Machine-learning estimates, not calculations

hexagonal MoS₂ (0001)/cubic CdTe (111)A | ML-estimated r2SCAN+rVV10 | ideal work of separation: 0.28 J/m²
rock-salt CdO (100)/trirutile ZnSb₂O₆ (100) | ML-estimated r2SCAN+rVV10 | ideal work of separation: 0.81 J/m²
cubic BaNbO₃ (110)/orthorhombic PdSi (101) | ML-estimated r2SCAN+rVV10 | ideal work of separation: 1.25 J/m²
tetragonal ZrH₂ (101)/hexagonal Sr (0001) | ML-estimated r2SCAN+rVV10 | ideal work of separation: 1.19 J/m²
monoclinic Sr₂Ru₃O₁₀ (100)/orthorhombic NiGe (011) | ML-estimated r2SCAN+rVV10 | ideal work of separation: 1.82 J/m²
tetragonal FePt (001)/tetragonal K₂PtCl₄ (111) | ML-estimated r2SCAN+rVV10 (remark: this method failed a lab check: work of separation) | ideal work of separation: 1.55 J/m²
Cmcm TaB(010) on P4/nmm LaCuOS(001) | ML-estimated r2SCAN+rVV10 (remark: this method failed a lab check: work of separation) | ideal work of separation: 3.33 J/m²
Fm-3m PtSn2(110) on Pnma CoB(210) | ML-estimated r2SCAN+rVV10 | ideal work of separation: 2.2 J/m²
trigonal CaMg₂As₂ (0001)/cubic InP (111)B | ML-estimated r2SCAN+rVV10 | ideal work of separation: 1.27 J/m²
Tl(0001) on B-ended Ta2B(001) (CuAl2 structure) | ML-estimated r2SCAN+rVV10 (remark: this method has passed no lab check, and failed one on pairs that react) | ideal work of separation: 1.62 J/m²
Be (0001) on a LaInO₃ (001) substrate | ML-estimated r2SCAN+rVV10 (remark: this method failed a lab check: a work of adhesion's change between two substrates) | ideal work of separation: 1.75 J/m²
β-Ta₂N (101̄0)/rhombohedral BiI₃ (011̄2) | ML-estimated r2SCAN+rVV10 (remark: this method failed a lab check: work of separation) | ideal work of separation: 2.06 J/m²